Values estimated by a neural network (not first-principles results):

| Compound | Space group | Theory | Energy of occupied surface states above the valence band maximum [eV] |
|---|---|---|---|
| CaIrF₆(01-12) slab | #148 | ML-r2SCAN | 0.200 |
| LiNbO3-type magnesium metastannate(11-20) slab | - | ML-r2SCAN | 1.19 |
| Sr₃Lu₄O₉(10-11) slab | #146 | ML-r2SCAN | 0.339 |
| Ca₂FeO₃I(101) slab | #129 | ML-r²SCAN+U | 0.476 |